{"formula": "Mg₃Zn₈Al", "sg": "R3m, #160", "xc": "ML-DFT (r2SCAN)", "phonon-limited resistivity at 300 K [μΩ cm]": 12.0}
{"formula": "Be2SnAsSeS3", "sg": "Cm", "case": "(24-1) surface, from the bulk band edges", "xc": "ML-hybrid DFT (HSE06)", "ionization energy [eV]": 5.58}
{"formula": "Bi₁₂OsO₂₀", "sg": "I23, #197", "xc": "ML-DFT (r2SCAN)", "formation energy [eV/atom]": -1.21}
{"formula": "Pnma tin monosulfide (100)/P3̄1m ditantalum nitride (0001) junction", "xc": "ML-r2SCAN+rVV10", "remark": "this method failed a lab check", "work of separation [J/m²]": 2.83}
{"formula": "Ba₆Sr₉La₂₁Mg₂Sn", "sg": "Pmn2₁, #31", "xc": "ML-DFT (r2SCAN)", "plasma frequency [eV]": 1.11}
{"formula": "Sb", "sg": "R3̄m, #166", "case": "dilute W dopant", "xc": "ML-r2SCAN+rVV10", "heat of solution from its element [eV]": 3.23}
{"formula": "BSn₆Te₈", "sg": "R3̄, #148", "case": "(0001) slab", "xc": "ML-r2SCAN+rVV10", "work function [eV]": 5.05}
{"formula": "Hf₀.₆Sm₀.₄O₁.₈ on top of single-layer tungsten disulfide", "xc": "ML-r2SCAN with hybrid band edges", "remark": "a learned potential made the glass; this method failed a lab check; 4f levels left out", "electron barrier [eV]": 2.63}
{"formula": "Cu₆CdFeSe₈", "sg": "F4̄3m, #216", "xc": "ML-hybrid DFT (HSE06)", "predicted band gap [eV]": 0.00}
{"formula": "Sc₄C₃", "sg": "I4̄3d, #220", "case": "Li interstitial", "xc": "ML-r2SCAN with HSE06 band edges", "remark": "further charges may be stable", "transition level above valence band (+1/0) [eV]": 1.01}
{"formula": "MoSeF3", "sg": "C2/c", "xc": "ML-hybrid DFT (HSE06)", "electronic permittivity": 3.58}
{"formula": "amorphous SiO₂/HfO₂ stack with an oxide layer whose cations are 75% barium and 25% lithium", "xc": "ML-DFT (r2SCAN)", "remark": "a learned potential made the glass; this method failed a lab check; the HfO2 is largely crystalline", "threshold shift [V]": -1.304}
{"formula": "RbCe₂(PO₄)₃", "sg": "R3̄c, #167", "xc": "ML-DFT (r2SCAN)", "hole mass [m_e]": 3.9}
{"formula": "Sc₂O₂Se", "sg": "P6₃/mmc, #194", "case": "Se antisite on the O site, in the growth limit that most favours this defect", "xc": "ML-r2SCAN with HSE06 band edges", "remark": "further charges may be stable", "formation energy with Fermi level in mid gap [eV]": 2.92}
{"formula": "InₓGa₁₋ₓAs (x = 0.6875)/Al₀.₈₇₅Ga₀.₁₂₅As₀.₀₆₂₅Sb₀.₉₃₇₅ on a (001) In₀.₅Al₀.₅As substrate", "xc": "ML-HSE06 with spin–orbit coupling", "remark": "this method failed a lab check", "hole barrier from the first layer into the second [eV]": -0.42}
{"formula": "2L-BiS₂", "xc": "ML-r2SCAN+rVV10", "remark": "this method failed a lab check", "work of separation [J/m²]": 0.374}